Properties predicted by machine learning for real and hypothetical materials (not simulated directly).

Calculations on CrSbAs2O6 (space group Pmna) with ML-r²SCAN yield an electronic permittivity by r2SCAN of 4.42.
Calculations on O vacancy in Sr2Sb2O7 (space group Imma) (in the growth that favours it most) with ML-r²SCAN with HSE06 band edges (remark: further charges may be stable) yield a formation energy with Fermi level in mid gap of -0.12 eV.
Calculations on amorphous Cr75Ca25 oxynitride with 17% N with ML-r²SCAN+rVV10 (remark: a learned potential made the glass) yield a Young's modulus of 75 GPa.
Calculations on Ni3P(110) on a LaAsTe(001) substrate with ML-r²SCAN+rVV10 with HSE06 band edges (remark: this method failed a lab check) yield an electron barrier of 0.16 eV.